Calculated results with some random noise added

We ran approximate HSE06 hybrid DFT on a nitrogen–sulfur defect pair (Nᵢ–S_O) in baddeleyite-type HfO₂ (remark: S_O–N_i(+3) can rearrange into a lower defect; S_O–N_i(+1) can rearrange into a lower defect; S_O–N_i can rearrange into a lower defect; a level of S_O–N_i may be missing) and found that its (+1/+3) CTL above the VBM is 1.5 eV.